These calculated values have been blurred a little, so none is exact

At the approximate HSE06 level, substitutional W on the In site next to substitutional F on the O site in InGaZnO4 (P2/m) (an ordered alloy) shows a +3/+2 level relative to the VBM of 1.96 eV.

At the approximate HSE06 level, C on N's site next to Ca on Al's site in 2H-AlN shows a E(0/-1) − E_VBM of 1.87 eV.

At the approximate HSE06 level, a carbon atom occupying a silicon site beside bismuth at a silicon site in diamond cubic Si (Fd-3m) shows a E(+1/0) − E_VBM of 0.61 eV.

At the approximate HSE06 level, a complex of boron on the silicon site and a scandium atom occupying a silicon site in 4H-SiC shows an energy of the -1/-2 transition above the valence band top of 1.45 eV.

According to approximate HSE06, a vacancy on the Be sublattice next to one Li atom in place of a host Be atom in wurtzite BeO (P63mc) (remark: Li_Be–v_Be can rearrange into a lower defect) has a transition level above valence band (-1/-2) of 1.83 eV.

At the approximate HSE06 level, the P_S-V_S pair in bulk 2H-MoS2 shows a position of the 0/-1 level above the VBM of 0.38 eV.

At the approximate HSE06 level, the Al_Si-Al_Si pair in HfSiO4 (I41/amd) (remark: the host may rearrange around Al_Si–Al_Si(+1)) shows a ε(+1/0) referenced to the valence band edge of 0.7 eV.

According to approximate HSE06, the V_O-V_O complex in hexagonal La2O3 has an energy of the 0/-1 transition above the valence band top of 5.24 eV.

At the approximate HSE06 level, O on N's site next to O on N's site in h-BN shows a ε(+2/+1) − E_V of 2.86 eV.

According to approximate HSE06, a C_O substitution in HfZrO4 (Pc) (an ordered alloy) (remark: the host may rearrange around C_O(+4)) has a (+4/+3) level measured from the valence band maximum of 2.96 eV.

According to approximate HSE06, C replacing an O atom next to substitutional Ca on the Zr sublattice in monoclinic ZrO2 has a transition level above valence band (-2/-4) of 3.34 eV.

At the approximate HSE06 level, Ti in place of one W atom in bulk 2H-WS2 shows a -1/-2 thermodynamic level (from VBM) of 0.92 eV.

According to approximate HSE06, silicon on the nitrogen site next to a V_N vacancy in beta-Si3N4 (P63/m) (remark: Si_N–v_N(-4) may not be converged; at or just beyond a band edge in HSE06) has an energy of the -3/-4 transition above the valence band top of 5.64 eV.

At the approximate HSE06 level, the first-neighbour pair formed by the N_i defect and one Mn atom in place of a host Ga atom in hexagonal GaN shows a transition level for 0/-1 relative to the VBM of 2.43 eV.

At the approximate HSE06 level, a nearest-neighbor pair of the Hf vacancy and a Zr_Hf substitution in polar orthorhombic HfO2 (remark: Zr_Hf–v_Hf(0) has rearranged away from the named sites; the host may rearrange around Zr_Hf–v_Hf(0); the host may rearrange around Zr_Hf–v_Hf(-1); Zr_Hf–v_Hf can rearrange into a lower defect) shows a transition level above valence band (0/-1) of 1.69 eV.

At the approximate HSE06 level, a complex of an iron atom occupying a gallium site and nitrogen substituting for oxygen in beta-Ga2O3 (C2/m) shows a transition level above valence band (0/-1) of 2 eV.